{"formula": "rhombohedral La9Nb11N20 (10-14)", "sg": "R3m, #160", "xc": "ML-DFT-r2SCAN", "surface energy [J m-2]": 1.41}